Machine-learning estimates, not calculations

ZnSe (space group F-43m), mobile interstitial S in charge state 0, zinc-blende by ML-r2SCAN => migration barrier 0.66 eV
CaF2 (space group Fm-3m), Sn interstitial in charge state +4, fluorite-type by surrogate r2SCAN => activation energy for migration 2.69 eV
MgO (space group Fm-3m), substitutional C on the O sublattice diffusing with a O vacancy with charge +2, rock-salt by ML-predicted r2SCAN => migration barrier 3.05 eV
bcc Nb, Cr substituting Nb and migrating via a Nb vacancy by estimated r2SCAN => energy barrier for diffusion (excluding formation) 1.06 eV
rock-salt TiN, Au_N with a neighbouring V_N by estimated r2SCAN => migration enthalpy 3.42 eV
TiC (space group Fm-3m), vacancy-assisted Sr on Ti sites (with V_Ti), rock-salt by surrogate r2SCAN => diffusion barrier 4.63 eV
SnO2, mobile interstitial C with charge -2, rutile by ML-estimated r2SCAN => migration barrier 1.75 eV
zinc-blende GaP, Zr on the Ga site paired with a Ga vacancy, q = -2 by ML-estimated HSE06 => diffusion barrier 2.22 eV